# Surrogate-model predictions for real and hypothetical materials (not calculations)

Ag2BeSnSeS3 in Cm by ML-r2SCAN + SOC → coefficient α of the SOC-induced valence-band spin splitting 0.196 eV Å